Estimates for ideal, clean interfaces

orthorhombic PdS₂(001)/orthorhombic InS(100) junction | ML-estimated r2SCAN+rVV10 | work of separation 0.2 J/m²
rhombohedral Sb(0001)/cubic ZnS(111)B junction | ML-estimated r2SCAN+rVV10 (remark: this method failed a lab check: work of separation) | work of separation 0.42 J/m²
trigonal Ta₂C(0001)/orthorhombic IrSi(101) junction | ML-estimated r2SCAN+rVV10 | work of separation 4.98 J/m²
Pmc21 AlGaN2(100) [wurtzite (11-20)] on P63mc ZnO(10-10) | ML-estimated r2SCAN+rVV10 | work of separation 2.13 J/m²
bcc Na(110)/bcc Nb(100) junction | ML-estimated r2SCAN+rVV10 | work of separation 1.14 J/m²
Pm-3m LaPd3(110) on I4/mcm Ta2B(001) | ML-estimated r2SCAN+rVV10 | work of separation 4.01 J/m²
L12 VIr₃(110)/cubic NaF(100) junction | ML-estimated r2SCAN+rVV10 (remark: this method failed a lab check: work of separation) | work of separation 0.66 J/m²
P6422 TaSi2(0001) on Cmce Ga(111) | ML-estimated r2SCAN+rVV10 | work of separation 2.38 J/m²
L12 CuAu₃(100)/tetragonal TaO₂(100) junction | ML-estimated r2SCAN+rVV10 | work of separation 1.21 J/m²
cubic C(110)/orthorhombic Sr₂PdO₃(001) junction | ML-estimated r2SCAN+rVV10 | work of separation 0.69 J/m²
La(111) on rock salt-type ZrN(110) | ML-estimated r2SCAN+rVV10 (remark: this method has passed no lab check, and failed one on pairs that react) | work of separation 2.94 J/m²
rhombohedral B(10-11)/rhombohedral MoS₂(0001) junction | ML-estimated r2SCAN+rVV10 | work of separation 1.23 J/m²
cubic ScNiBi(110)/cubic ZnSe₂(110) junction | ML-estimated r2SCAN+rVV10 | work of separation 2.19 J/m²
hexagonal MoN(10-11)/hexagonal MoC(11-20) junction | ML-estimated r2SCAN+rVV10 | work of separation 4.37 J/m²
pyrochlore Ca₂Ta₂O₇(100)/tetragonal Cu₂ZnGeS₄(001) junction | ML-estimated r2SCAN+rVV10 | work of separation 0.81 J/m²
tetragonal ZrSiSe(001)/trigonal HfS₂(0001) junction | ML-estimated r2SCAN+rVV10 (remark: this method failed a lab check: work of separation) | work of separation 0.26 J/m²
cubic Sc₃InN(110)/cubic TmAu(111) junction | ML-estimated r2SCAN+rVV10 | work of separation 2.47 J/m²
orthorhombic Sc₂S₃(001)/trigonal ZrS₂(0001) junction | ML-estimated r2SCAN+rVV10 | work of separation 0.37 J/m²
trigonal BaMg₂Bi₂(10-11)/tetragonal Sr₄As₂O(001) junction | ML-estimated r2SCAN+rVV10 | work of separation 0.91 J/m²
layered antiperovskite Na₄OI₂(001)/rhombohedral SrCeN₂(10-14) junction | ML-estimated r2SCAN+rVV10 | work of separation 0.36 J/m²
P6422 TaSi2(10-10) on Pnma GeSe(100) | ML-estimated r2SCAN+rVV10 (remark: this method failed a lab check: work of separation) | work of separation 1.65 J/m²
tetragonal YSi₂(101)/tetragonal TaP(101) junction | ML-estimated r2SCAN+rVV10 | work of separation 2.72 J/m²
Pt₃Sn(111) on molybdenum disilicide-type WSi₂(101) | ML-estimated r2SCAN+rVV10 (remark: this method has passed no lab check, and failed one on pairs that react) | work of separation 3.3 J/m²
Nb(110) on TiO2-ended SrTiO3(001) (cubic perovskite structure) | ML-estimated r2SCAN+rVV10 (remark: this method failed a lab check: a work of adhesion's change between two substrates) | work of separation 2.76 J/m²
Pm-3m AuZn(110) on P63/mmc Hf2S(10-12) | ML-estimated r2SCAN+rVV10 | work of separation 3.02 J/m²
P6/mmm TiB2(10-12) on Pm-3m Ti3InN(110) | ML-estimated r2SCAN+rVV10 | work of separation 4.62 J/m²
hexagonal NiSb(10-11)/orthorhombic LaOS(111) junction | ML-estimated r2SCAN+rVV10 (remark: this method failed a lab check: work of separation) | work of separation 1.23 J/m²
SiO₂(101) [I-42d]/trigonal SnS₂(0001) junction | ML-estimated r2SCAN+rVV10 | work of separation 0.77 J/m²
monoclinic TaON(100)/monoclinic TiS₃(001) junction | ML-estimated r2SCAN+rVV10 | work of separation 0.29 J/m²
cubic MgAg(111)/bcc Na(111) junction | ML-estimated r2SCAN+rVV10 | work of separation 1.2 J/m²
InSe(0001) [P6₃/mmc]/trigonal CaMg₂Bi₂(0001) junction | ML-estimated r2SCAN+rVV10 | work of separation 0.34 J/m²
P4/nmm TaMoN(001) on Fm-3m Co2MnGe(100) | ML-estimated r2SCAN+rVV10 | work of separation 2.75 J/m²